To the reader: each result here is what a machine-learned model estimates the named functional would give, not a calculation or measurement. Some random noise has been added.

The entry for the TiN(001)/WB(112) junction incorporating 10.4 atoms of fluorine per square nanometre (remark: this method has passed no lab check, and failed one on pairs that react) records the surrogate r²SCAN+rVV10 work of adhesion (energy per area to part the interface into relaxed surfaces, leaving the impurity where the energy is lower) as 0.8 J m-2.
What does surrogate r²SCAN+rVV10 give for the work of separation of the In(101)/MoB$_{2}$(10$\bar{1}$4) stack with 5.3 atoms of hydrogen per square nanometre between the layers (remark: this method has passed no lab check, and failed one on pairs that react)? 1.4 J m-2.
In the case of the interface between La(111) and B-ended Ta$_{2}$B(001) containing 1.00 ML of sulfur (remark: this method has passed no lab check, and failed one on pairs that react), the work of adhesion (energy per area to part the interface into relaxed surfaces, leaving the impurity where the energy is lower) from surrogate r²SCAN+rVV10 is 2.4 J m-2.
Question: For the RuAl(110)/baddeleyite-type ZrO$_{2}$(111) interface after the addition of phosphorus at a coverage of 1/4 ML (remark: not checked against measurements), what is the relaxed separation work (lower of the values for leaving the impurity on the film or on the substrate) in surrogate r2SCAN? Answer: 0.0 J m-2.
In surrogate r2SCAN, the relaxed separation energy per unit area associated with the Ni(111)-on-AlN(10$\bar{1}$0) interface carrying hydrogen impurities at 9.7e14 cm⁻² (remark: not checked against measurements) is about 1.3 J m-2.
